Surrogate-model predictions

## AlN, P(i) migration, triply positive
surrogate r²SCAN results
migration barrier: 1.79 eV

## bixbyite In2O3, Cl interstitial neighboring the Ni interstitial (Cl(i)–Ni(i))
ML-predicted HSE results
remark: shallow levels aren't counted
E(1+/2+) - E_VBM: 2 eV

## quartz (SiO2) in P3221, trigonal, Ba incorporated on the Si sublattice neighboring a Si antisite on the O site (Ba(Si)–Si(O))
surrogate HSE results
binding energy Eb (isolated defects minus complex) for Ba(Si)′′ + Si(O)^× -> (Ba(Si)–Si(O))′′: 2.07 eV

## alpha-SnO in P4/nmm, Cu on Sn's site next to Sn on O's site
ML-predicted HSE results
binding energy Eb (isolated defects minus complex) for Cu(Sn)′ + Sn(O)^•• -> (Cu(Sn)–Sn(O))^•: 1.69 eV

## 4H-SiC in P63mc, Be on Si's site next to Sb on C's site
ML-estimated HSE results
remark: shallow levels aren't counted
acceptor ionization energy (1−/0): 1.35 eV

## anatase TiO2 in I41/amd, F on O's site next to W on Ti's site
ML-predicted HSE results
remark: shallow levels aren't counted
E(2+/3+) - E_VBM: 3.03 eV

## zinc-blende SiGe in F-43m, Al on Si's site next to S on Ge's site, an ordered alloy
estimated HSE results
remark: shallow levels aren't counted
E(0/1+) - E_VBM: 0.93 eV

## monoclinic ZnGaInO4 in P2/m, monoclinic, Al incorporated on the In sublattice neighboring a Ga vacancy (Al(In)–V(Ga)), alloy in an ordered configuration
estimated HSE results
binding energy Eb (isolated defects minus complex) for Al(In)^× + V(Ga)^× -> (Al(In)–V(Ga))^×: 0.18 eV

## bixbyite Y2O3, B(i) migration, triply positive
estimated HSE results
migration barrier: 1.8 eV

## HfZrO4 in Pc, Mn on Zr's site next to interstitial O, an ordered alloy
surrogate HSE results
remark: shallow levels aren't counted
E(5−/4−) - E_VBM: 4.73 eV

## Si, Au on a lattice site neighboring vanadium on a lattice site
ML-predicted HSE results
binding energy Eb (isolated defects minus complex) for neutral pair from neutral constituents: 1.39 eV

## HfSiO4 in I41/amd, La on Hf's site next to Lu on Si's site
ML-predicted HSE results
binding energy Eb (isolated defects minus complex) for La(Hf)^• + Lu(Si)^• -> (La(Hf)–Lu(Si))^••: 0.34 eV

## sinoite (Si2N2O), Si vacancy neighboring the K interstitial (V(Si)–K(i))
ML-estimated HSE results
binding energy Eb (isolated defects minus complex) for V(Si)^× + K(i)^• -> (V(Si)–K(i))^•: 1.5 eV

## CuAu-I ordered In0.5Ga0.5As in P-4m2, tetragonal, Cd incorporated on the Ga sublattice neighboring P incorporated on the As sublattice (Cd(Ga)–P(As)), alloy in an ordered configuration
ML-HSE results
binding energy Eb (isolated defects minus complex) for Cd(Ga)′ + P(As)^× -> (Cd(Ga)–P(As))′: 0.08 eV

## alpha-Al2O3, F incorporated on the O sublattice neighboring Fe incorporated on the Al sublattice (F(O)–Fe(Al))
ML-HSE results
binding energy Eb (isolated defects minus complex) for F(O)^• + Fe(Al)^× -> (F(O)–Fe(Al))^•: 0.13 eV

## A-La2O3, Si incorporated on the La sublattice neighboring the Fe interstitial (Si(La)–Fe(i))
ML-estimated HSE results
binding energy Eb (isolated defects minus complex) for Si(La)′ + Fe(i)′′ -> (Si(La)–Fe(i))′′′: 1.14 eV

## ceria (CeO2) in Fm-3m, P on Ce's site next to interstitial K
ML-predicted HSE results
binding energy Eb (isolated defects minus complex) for P(Ce)^•• + K(i)^• -> (P(Ce)–K(i))^•••: 0.4 eV

## tetragonal TiSrO3, migration of the F(O)–V(O) pair, triply positive
ML-estimated r²SCAN results
migration barrier: 0.69 eV

## wurtzite GaN in P63mc, O on N's site next to interstitial Ga
estimated HSE results
binding energy Eb (isolated defects minus complex) for O(N)^• + Ga(i)^• -> (O(N)–Ga(i))^••: -0.3 eV

## cubic Sc2O3 in Ia-3, La on Sc's site next to Zr on Sc's site
estimated HSE results
binding energy Eb (isolated defects minus complex) for La(Sc)^× + Zr(Sc)′ -> (La(Sc)–Zr(Sc))′: 0.27 eV

## tetragonal ZrO2, Ni(i) migration, doubly positive
estimated r²SCAN results
migration barrier: 2.15 eV

## zinc-blende InP in F-43m, B on In's site next to F on P's site
surrogate HSE results
remark: shallow levels aren't counted
E(0/2+) - E_VBM: 0.98 eV

## garnet Al5Y3O12, Fe(i) migration, doubly positive
ML-predicted r²SCAN results
migration barrier: 0.77 eV

## rhombohedral AlLaO3, B incorporated on the Al sublattice neighboring interstitial La (B(Al)–La(i))
ML-estimated HSE results
binding energy Eb (isolated defects minus complex) for B(Al)^× + La(i)^• -> (B(Al)–La(i))^•: 1.6 eV